ZnTe/AlPSb (Sb content 68.75%) interface (substrate: In0.75Al0.25P0.9375Sb0.0625(110))
functional: ML-HSE06 + SOC
remark: this method failed a lab check
valence band lineup (ZnTe measured from AlP0.3125Sb0.6875): -0.08 eV